Estimates, from a fitted model

Columns: ML-estimated thermal expansion coefficient [10⁻⁶/K]; ML-estimated volume per atom [Å³]; ML-estimated room-temperature thermal conductivity [W/(m K)]
Ga3.5Al0.5Ni3O9.78 (space group Fmmm): 9.3 9.81 6.2
CPr6Y23: 10.5 32.3 2.94
Ga2MgS10Tb4: 10.6 21.0 1.25
NSeZr2: 9.2 15.88 20.2
ZrTiCuS4.92Se0.08: 13.0 19.31 1.49
AlPd3: 12.7 14.33 44.2
Cl4RbSc: 25.1 29.1 1.27
MnOsSe4: 10.7 20.3 3.26
Co0.97Fe0.03O: 12.4 9.69 9.0
Ba4YB3O10 (space group Cm): 11.5 15.21 1.64
ClCs2I: 48.6 41.4 0.79
PS13: 26.9 26.6 1.71
LaCr0.98Mg0.02O3: 9.0 11.71 4.93
Ni0.85V1.88Zn0.12Se4: 12.9 18.14 2.19
Mn2Nd6O9Se8: 11.6 18.57 2.07
In2SnO5 (space group Cmcm): 7.7 12.83 7.2